| Compound | Theory | Remark | W_sep [J/m²] |
|---|---|---|---|
| double-layer SiPSe3 | ML-r2SCAN+rVV10 | this method failed a lab check | 0.25 |
| double-layer TaZr4I | ML-r2SCAN+rVV10 | this method failed a lab check | 0.40 |
| double-layer CrCu2Se4 | ML-r2SCAN+rVV10 | this method failed a lab check | 0.35 |
| double-layer FeBr2 | ML-r2SCAN+rVV10 | this method failed a lab check | 0.21 |
| double-layer MnSe | ML-r2SCAN+rVV10 | this method failed a lab check | 0.35 |
| double-layer VPSe3 | ML-r2SCAN+rVV10 | this method failed a lab check | 0.28 |
| double-layer YAgP2Se6 | ML-r2SCAN+rVV10 | this method failed a lab check | 0.25 |
| double-layer Ni2AsTe2 | ML-r2SCAN+rVV10 | this method failed a lab check | 0.38 |
| double-layer MoCu2Se4 | ML-r2SCAN+rVV10 | this method failed a lab check | 0.32 |
| bilayer SnSeS | ML-r2SCAN+rVV10 | this method failed a lab check | 0.25 |
| double-layer ZrTeS | ML-r2SCAN+rVV10 | this method failed a lab check | 0.28 |
| double-layer CrCuP2S6 | ML-r2SCAN+rVV10 | this method failed a lab check | 0.27 |
| bilayer CdSe2Br | ML-r2SCAN+rVV10 | this method failed a lab check | 0.26 |
| double-layer LiNbBr6 | ML-r2SCAN+rVV10 | this method failed a lab check | 0.22 |
| bilayer Hf3S2 | ML-r2SCAN+rVV10 | this method failed a lab check | 0.50 |